Properties predicted by machine learning for real and hypothetical materials (not simulated directly)

ML-r2SCAN run on SnAuCo3 (Cmmm, No. 65) finished: small-sphere absorption in water over the 700–1350 nm range = 4.73 μm²/μm³
ML-r2SCAN run on Ni7Zn2Sc3Mg2O3 (Pmmn, No. 59) finished: plasma frequency along the direction where it is highest = 3.65 eV
ML-r²SCAN+rVV10 run on InSeS (P21/c), (001) surface finished: mean in-plane tensile surface stress = 0.30 N/m
ML-r²SCAN+rVV10 and PBEsol+U run on MgSiN2 (Immm) finished: total infrared absorption intensity = 4287 km/mol
ML-r²SCAN+rVV10 run on Ca4As2N (I4/mmm, No. 139) finished: volume = 23.0 Å³/atom
ML-r²SCAN+U+rVV10 shifted to the HSE06 gap run on Nb2ZnF12 (P-1, No. 2) finished: estimated optical absorption onset relative to Eg = 0.078 eV
ML-r²SCAN+rVV10 run on Zr2AsS2 (R-3m, No. 166) finished: Pugh's ratio B/G = 1.66
ML-r²SCAN with HSE06 band edges run on Zn2CuAsS4 (I-42m, No. 121), Vac_{Cu}, in the growth environment that most promotes this defect (remark: further charges may be stable) finished: formation energy (charge -1, Fermi level at VBM) = 0.78 eV
ML-r2SCAN run on Hf4V3 (P6/mmm) finished: speed of longitudinal sound waves = 3.79 km/s
ML-r2SCAN run on MgTi4Sc2Si (Amm2, No. 38) finished: small-sphere absorption in water over the 400–700 nm range = 16.0 μm²/μm³
ML-r²SCAN+rVV10 run on Al2Po3 (Imm2, No. 44), at T = 300 K finished: κL along c = 1.86 W/(m K)
ML-r2SCAN run on Zn2In6PdPt5 (P4/nmm) finished: lightness in the CIE L*a*b* color space = 82.3
ML-r²SCAN+U and HSE06 run on NbAs3O8 (Cm) finished: square of the maximum thickness-mode electromechanical coupling factor = 8.45 %
ML-r²SCAN+rVV10 run on monoclinic Bi2O3(010) covered by hexagonal MoP(10-11) finished: shortest film–substrate distance = 1.92 Å
ML-r²SCAN+rVV10 run on ZnAg2BaTe4 (I222, No. 23) finished: second-order elastic constant C13 = 28 GPa
ML-r2SCAN run on PtY4Ge8 (Pmm2, No. 25) finished: λ × ρ0 = 21.5 ×10⁻¹⁶ Ω m²
ML-r2SCAN run on Ga3Am9N2 (P-3m1, No. 164) finished: mass per unit volume = 10.9 g/cm³
ML-r2SCAN run on InCo5La12 (P2/m, No. 10) finished: λ × ρ0 = 32.3 ×10⁻¹⁶ Ω m²
ML-r2SCAN run on Sm3YCu12Ge8Au4 (P-3m1, No. 164) finished: N(EF) = 0.290 per eV per atom
ML-r²SCAN+U run on WMo2Ca18O24 (P4, No. 75) finished: energy separation to the next valence band of the same spin = 0.009 eV
ML-r2SCAN run on TiNi4Al3 (I4/mmm) finished: N(EF) = 0.479 per eV per atom
ML-r2SCAN run on Mg5As2 (P-3m1, No. 164) finished: total DOS at the Fermi energy calculated with SOC = 0.223 per eV per atom
ML-r2SCAN run on ZnAl5La6 (Immm, No. 71) finished: ε1 at 633 nm = -3.3
ML-r²SCAN and PBEsol+U run on Cu2GeSiS4 (Pmn2_1, No. 31) finished: largest squared electromechanical coupling factor for thickness-shear vibration = 1.0 %
ML-r²SCAN+rVV10 run on Bi5Au2La4 (P2/m, No. 10) finished: ε1 at 633 nm = -0.1
ML-r2SCAN run on Au19Ru3Ga8Y6 (R-3m, No. 166) finished: interband ε2 averaged over 800–2500 nm = 51.5
ML-r²SCAN+rVV10 shifted to the HSE06 gap run on Ba2Th2InTe4O17 (C2/m) finished: estimated optical absorption onset relative to Eg = 0.307 eV
ML-r2SCAN run on CuCo3Zr4 (Pmmm, No. 47) finished: interband ε2 at 5 eV = 11.3
ML-HSE06 run on Cu2SiSePt2 (Imm2) finished: volume = 16.1 Å³/atom
ML-r²SCAN+rVV10 run on PdTeS3 (P2_1/c, No. 14) finished: me* (DOS) = 1.54 m₀
ML-r2SCAN run on RhTbSi3 (I4mm, No. 107) finished: plasmonic quality factor −ε1/ε2 at 633 nm = 0.03
ML-r²SCAN+U shifted to the HSE06 gap run on Bi3Ge16O32 (P1, No. 1) finished: E_onset (direct absorption, α = 1/μm) = 1.85 eV